{"formula": "BiMn3Cu2", "sg": "P4/mmm", "xc": "ML-r²SCAN", "compressional wave velocity [km s⁻¹]": 3.7}
{"formula": "cubic U₃PbCs₄O₁₂", "sg": "Im-3m", "xc": "ML-r²SCAN shifted to the HSE06 gap", "E_onset (direct absorption, α = 10/μm) [eV]": 4.1}
{"formula": "TiO₂(101) (P4₂/mnm) with a hexagonal MoTe₂(0001) overlayer", "xc": "ML-r²SCAN+rVV10 with HSE06 band edges", "CBO (film − the substrate) [eV]": 0.0}
{"formula": "tetragonal YLaP", "sg": "I4/mmm", "xc": "ML-r²SCAN+rVV10", "N(EF) [per eV per atom]": 0.8}